Estimated by a model fitted to DFT

According to ML-predicted r²SCAN+rVV10, MgAl2C2(10-11) with an YGe(001) overlayer (remark: this method failed a lab check: work of separation) has a work of interfacial separation of 1.23 J/m^2.
According to ML-predicted r²SCAN+rVV10, MoP(10-11) with an IrSi(010) overlayer has a work of interfacial separation of 3.52 J/m^2.
According to ML-predicted r²SCAN+rVV10, Ag2GeS3(010) with a CuTe(001) overlayer (remark: this method failed a lab check: work of separation) has a work of interfacial separation of 0.33 J/m^2.
According to ML-predicted r²SCAN+rVV10, Ce(111) on top of VN(001) (rock salt type) (remark: this method has passed no lab check, and failed one on pairs that react) has a work of separation (WoS) of 2.65 J/m^2.
At the ML-predicted r²SCAN+rVV10 level, LiRhO2(10-14) with a Ba2Nb5O9(001) overlayer (remark: this method failed a lab check: work of separation) shows a work of interfacial separation of 2.12 J/m^2.
At the ML-predicted r²SCAN+rVV10 level, Sc2C(0001) with a Cr(111) overlayer shows a work of interfacial separation of 2.43 J/m^2.
At the ML-predicted r²SCAN+rVV10 level, Ni(001) on top of Sn-terminated SrSnO3(010) (orthorhombic perovskite type) (remark: this method failed a lab check: a work of adhesion's change between two substrates) shows a work of separation (WoS) of 2.3 J/m^2.
According to ML-predicted r²SCAN+rVV10, CuCrO2(1-102) with a Ta(110) overlayer (remark: this method failed a lab check: work of separation) has a work of interfacial separation of 2.99 J/m^2.
According to ML-predicted r²SCAN+rVV10, trigonal Si3N4(10-10) with a SrRuO3(100) overlayer (remark: this method failed a lab check: work of separation) has a work of interfacial separation of 3.09 J/m^2.
According to ML-predicted r²SCAN+rVV10, Sn(101) with a NbB(001) overlayer has a work of interfacial separation of 2.65 J/m^2.
At the ML-predicted r²SCAN+rVV10 level, rhombohedral Ga2O3(0001) with a WB2(0001) overlayer (remark: this method failed a lab check: work of separation) shows a work of interfacial separation of 2.93 J/m^2.
At the ML-predicted r²SCAN+rVV10 level, Pt2Si3(0001) with an InBi(001) overlayer shows a work of interfacial separation of 1.48 J/m^2.
At the ML-predicted r²SCAN+rVV10 level, TeO3(0001) with a NbIr(101) overlayer (remark: this method failed a lab check: work of separation) shows a work of interfacial separation of 5.22 J/m^2.
At the ML-predicted r²SCAN+rVV10 level, YAlO3(100) with a HfSi2(010) overlayer (remark: this method failed a lab check: work of separation) shows a work of interfacial separation of 1.54 J/m^2.
According to ML-predicted r²SCAN+rVV10, LaRu2(110) with a Hf5Te4(110) overlayer has a work of interfacial separation of 2.71 J/m^2.
According to ML-predicted r²SCAN+rVV10, Nb(110) on top of V2O5(001) (shcherbinaite type) (remark: this method failed a lab check: a work of adhesion's change between two substrates) has a work of separation (WoS) of 3.31 J/m^2.